Estimates for ideal, clean interfaces

orthorhombic Ca2SnO4(010)/cubic RuSi(100) interface by estimated r²SCAN+rVV10 => work of separation (WoS) 1.76 J/m2
tetragonal Pt2Si(101)/α-Ti3AlC2(0001) interface by estimated r²SCAN+rVV10 => work of separation (WoS) 4.39 J/m2
cubic ZnS(110)/monoclinic SrBi2O4(100) interface by estimated r²SCAN+rVV10 => work of separation (WoS) 0.31 J/m2
K(110) on OsB2(210) (ruthenium diboride structure) by estimated r²SCAN+rVV10 (remark: this method has passed no lab check, and failed one on pairs that react) => interfacial cleavage energy 1.35 J/m2
Pnma SrCaSi(001) on Cmc21 Zn2PN3(100) by estimated r²SCAN+rVV10 => work of separation (WoS) 1.41 J/m2
cubic Sc4C3(100)/rhombohedral BaSnF6(10-10) interface by estimated r²SCAN+rVV10 => work of separation (WoS) 2.68 J/m2
Ca(001) on HfSi2(101) (C49 structure) by estimated r²SCAN+rVV10 (remark: this method has passed no lab check, and failed one on pairs that react) => interfacial cleavage energy 1.85 J/m2
Fm-3m Co2MnSi(211) on I4/mcm TiSb2(110) by estimated r²SCAN+rVV10 => work of separation (WoS) 2.65 J/m2
delafossite PtCoO2(0001)/hexagonal TaSi2(0001) interface by estimated r²SCAN+rVV10 => work of separation (WoS) 6.44 J/m2
anti-ThCr2Si2-type La2BiO2(101)/orthorhombic ScSi(010) interface by estimated r²SCAN+rVV10 => work of separation (WoS) 1.6 J/m2
cubic ScB12(110)/cubic YB12(110) interface by estimated r²SCAN+rVV10 => work of separation (WoS) 6.25 J/m2
rhombohedral PdCoO2(01-12)/rhombohedral Ni3C(01-12) interface by estimated r²SCAN+rVV10 => work of separation (WoS) 2.66 J/m2
orthorhombic LaGaO3(001)/cubic Ge(110) interface by estimated r²SCAN+rVV10 => work of separation (WoS) 1.55 J/m2
cubic LaCd(111)/hexagonal AlN(11-20) interface by estimated r²SCAN+rVV10 (remark: this method failed a lab check: work of separation) => work of separation (WoS) 1.57 J/m2
tetragonal Nb5Ge3(110)/cubic RuAl(110) interface by estimated r²SCAN+rVV10 => work of separation (WoS) 4.22 J/m2
α-Tl(10-11)/cubic SrS(100) interface by estimated r²SCAN+rVV10 (remark: this method failed a lab check: work of separation) => work of separation (WoS) 0.49 J/m2
cubic HfC(100)/cubic VN(100) interface by estimated r²SCAN+rVV10 => work of separation (WoS) 1.95 J/m2
hexagonal Sr(10-11)/cubic ScSb(100) interface by estimated r²SCAN+rVV10 => work of separation (WoS) 1.16 J/m2
bcc Cs(110)/trigonal BaMg2As2(0001) interface by estimated r²SCAN+rVV10 (remark: this method failed a lab check: work of separation) => work of separation (WoS) 0.31 J/m2
CrSi2-type TaGe2(10-10)/cubic MgAu(110) interface by estimated r²SCAN+rVV10 => work of separation (WoS) 1.98 J/m2
P213 RuGe(100) on Fd-3m ZnAl2S4(110) by estimated r²SCAN+rVV10 => work of separation (WoS) 0.97 J/m2
γ-Ni(111)/hexagonal Hf2S(10-10) interface by estimated r²SCAN+rVV10 => work of separation (WoS) 3.24 J/m2
orthorhombic ZrGe2(021)/face-centered cubic Pd(111) interface by estimated r²SCAN+rVV10 => work of separation (WoS) 3.35 J/m2
tetragonal Nb4N5(100)/fcc Cu(100) interface by estimated r²SCAN+rVV10 => work of separation (WoS) 2.03 J/m2
Pbcn Mo2C(010) on P212121 BaSiO3(001) by estimated r²SCAN+rVV10 (remark: this method failed a lab check: work of separation) => work of separation (WoS) 1.1 J/m2
orthorhombic PtGe(101)/cubic Fe4N(110) interface by estimated r²SCAN+rVV10 => work of separation (WoS) 3.61 J/m2
rhombohedral Bi(0001)/rutile-type RuO2(100) interface by estimated r²SCAN+rVV10 => work of separation (WoS) 0.63 J/m2
CaF2-type NiSi2(110)/anti-ThCr2Si2-type Gd2BiO2(001) interface by estimated r²SCAN+rVV10 => work of separation (WoS) 2.31 J/m2
face-centered cubic Al(100)/hexagonal LaSeF(10-14) interface by estimated r²SCAN+rVV10 (remark: this method failed a lab check: work of separation) => work of separation (WoS) 0.76 J/m2
Fm-3m Tl2PtCl6(111) on P63mc InN(0001)A by estimated r²SCAN+rVV10 => work of separation (WoS) 1.22 J/m2
tetragonal V3B2(201)/ReO3-type ScF3(100) interface by estimated r²SCAN+rVV10 (remark: this method failed a lab check: work of separation) => work of separation (WoS) 1.08 J/m2
rhombohedral Sr2NI(11-20)/orthorhombic BaCl2(001) interface by estimated r²SCAN+rVV10 => work of separation (WoS) 0.56 J/m2